ML estimates for possibly hypothetical materials:

ML-r2SCAN+rVV10 run on Zn8ZrIn3Sc3 in No. 166 finished: square root of the mean-square Fermi velocity = 4.75 ×10⁵ m/s